Approximate values from a learned model for real and hypothetical materials.

Within ML-hybrid DFT (HSE06), Al(NO3)2F in R-3 is found to have an estimated bandgap of 5.59 eV.
Within ML-hybrid DFT (HSE06), Ge1 O5 Pd3 in P2/m, no. 10 is found to have an estimated bandgap of 0.83 eV.
K2TlVO4 in Pmmn was studied in ML-hybrid DFT (HSE06), where its estimated bandgap equals 4.36 eV.
Within ML-hybrid DFT (HSE06), In3GaCu4Ge7P15 in Pmn21 is found to have an estimated bandgap of 0.00 eV.
C11H8AgF5O3 in Ima2 was studied in ML-hybrid DFT (HSE06), where its estimated bandgap equals 4.18 eV.
Within ML-hybrid DFT (HSE06), TiSiPtZn in F-43m is found to have an estimated bandgap of 0.39 eV.
Bi2 S7 Sb2 Se2 in P21/c, no. 14 was studied in ML-HSE06+D3, where its estimated bandgap equals 1.72 eV.
La2 Li7 Na7 Nb4 O20 in Cmm2, no. 35 was studied in ML-hybrid DFT (HSE06), where its estimated bandgap equals 4.80 eV.
Within ML-hybrid DFT (HSE06), Br4 K2 Li1 in P-1, no. 2 is found to have an estimated bandgap of 2.78 eV.
Within ML-hybrid DFT (HSE06), Ag2 Mg1 Se4 Sn1 in I-4, no. 82 is found to have an estimated bandgap of 1.35 eV.
Be1 O6 V2 in P-3, no. 147 was studied in ML-hybrid DFT (HSE06), where its estimated bandgap equals 3.93 eV.
Within ML-hybrid DFT (HSE06), Ho3 Pa5 S8 in R-3m, no. 166 (remark: 4f levels left out) is found to have an estimated bandgap of 0.00 eV.
Within ML-hybrid DFT (HSE06), Al2 S5 Se1 Zn3 in R3, no. 146 is found to have an estimated bandgap of 3.66 eV.
Ac2 In2 Se1 Y2 Zr1 in Cmcm, no. 63 was studied in ML-hybrid DFT (HSE06), where its estimated bandgap equals 0.00 eV.
Within ML-hybrid DFT (HSE06), BaZn3Pb2BrF11 in P1 is found to have an estimated bandgap of 5.14 eV.
Within ML-hybrid DFT (HSE06), Ba1 Cu2 Se2 in Pnma, no. 62 is found to have an estimated bandgap of 1.68 eV.
Ti(IO3)4 in P-1 was studied in ML-hybrid DFT (HSE06), where its estimated bandgap equals 3.81 eV.
Within ML-hybrid DFT (HSE06), Be1 S9 Si4 in P42/mnm, no. 136 is found to have an estimated bandgap of 3.54 eV.
Within ML-hybrid DFT (HSE06), Ni3GeB2RuO9 in P212121 is found to have an estimated bandgap of 2.79 eV.
Within ML-DD-r²SCANH with spin-orbit coupling, lead metastannate in P63mc, no. 186 is found to have an estimated bandgap of 3.98 eV.
strontium selenide in Fm-3m, no. 225 was studied in ML-hybrid DFT (HSE06), where its estimated bandgap equals 3.07 eV.
Ga1 O2 Rb1 in I-42d, no. 122 was studied in ML-DD-r²SCANH with spin-orbit coupling, where its estimated bandgap equals 6.59 eV.
Within ML-hybrid DFT (HSE06), Ge1 K1 Se4 Sm1 in P212121, no. 19 (remark: 4f levels left out) is found to have an estimated bandgap of 2.52 eV.
Within ML-hybrid DFT (HSE06), F1 Na2 O2 Y1 in Cc, no. 9 is found to have an estimated bandgap of 5.29 eV.